Estimated by a model fitted to DFT

Sn substituting for Al paired with Te in place of one O atom in theta-Al2O3 was studied in surrogate HSE06, where its binding energy for E_F pinned at the conduction band's bottom equals 0.78 eV. Within ML-r2SCAN, W on interstitial sites, q = +6 in HfO2 (monoclinic) is found to have a migration barrier of 2.54 eV. The I_N-Sr_Si complex in sinoite (Si2N2O) was studied in ML-HSE06, where its binding energy, neutral complex from neutral partners equals 6.35 eV. Interstitial C beside Sc substituting for Ga in wurtzite GaN [P63mc] was studied in estimated HSE06, where its binding energy (positive if they attract) (Sc_Ga(0) + C_i(0) → Sc_Ga–C_i(0)) equals 0.48 eV. Sulfur in place of one oxygen atom paired with a tungsten atom occupying a gallium site in beta-Ga2O3 [C2/m] was studied in ML-estimated HSE06 (remark: shallow levels aren't counted), where its E(+5/+3) − E_VBM equals 0.83 eV. Within ML-HSE06, a complex of zinc in place of one aluminum atom and a carbon atom at an interstitial site in wurtzite AlN [P63mc] is found to have an association energy for Zn_Al(-1) + C_i(+2) → Zn_Al–C_i(+1) of 1.93 eV. P on Si's site next to S on O's site in α-quartz SiO2 was studied in ML-HSE06 (remark: shallow levels aren't counted), where its ε(+2/+1) − E_V equals 0.02 eV. Ni on the Zr site paired with a Zr vacancy carrying total charge +2 in monoclinic ZrO2 was studied in ML-predicted r2SCAN, where its migration enthalpy equals 2.91 eV. Within ML-estimated HSE06, a complex of an extra, interstitial C atom and an extra, interstitial Cu atom in zinc-blende SiC is found to have a defect-pair binding energy for C_i(+2) + Cu_i(+1) → C_i–Cu_i(+3) of -0.58 eV. Within ML-HSE06, Bi on Si's site next to interstitial Mn in Si-I is found to have a binding energy of the complex formed via Bi_Si(0) + Mn_i(0) → Bi_Si–Mn_i(0) of 0.44 eV. The first-neighbour pair formed by the C interstitial and the N_O substitutional defect in hexagonal La2O3 was studied in ML-estimated HSE06, where its stabilization energy of the pair in N_O(+4) + C_i(+4) → N_O–C_i(+8) equals -1.7 eV. A single Si atom replacing Ga in the first coordination shell of W on the Ga sublattice in zinc-blende GaAs was studied in surrogate HSE06, where its binding energy for Si_Ga(+1) + W_Ga(+1) → Si_Ga–W_Ga(+2) equals -0.19 eV. Within surrogate HSE06, the Sr_Hf-Sr_Zr complex in Hf0.5Zr0.5O2 in hafnia's polar orthorhombic form, with Hf and Zr in alternate (001) planes (remark: shallow levels aren't counted) is found to have a +1/0 ionization level above the VBM of 0.66 eV. Within surrogate HSE06, silver on the germanium site paired with a silicon atom occupying a germanium site in germanium is found to have a binding energy for all-neutral constituents of 0.03 eV. Within ML-HSE06, a complex of interstitial F and a single Sr atom replacing Ga at nearest-neighbour separation in CuAu-I ordered InGaAs2 (an ordered alloy) is found to have a binding energy (positive if they attract) (Sr_Ga(-1) + F_i(-1) → Sr_Ga–F_i(-2)) of 0.19 eV. Within ML-estimated HSE06, the nearest-neighbour pair of an interstitial Mn atom and Be occupying one C site in cubic diamond (C) is found to have a binding energy associated with Be_C(0) + Mn_i(+2) → Be_C–Mn_i(+2) of 4.56 eV.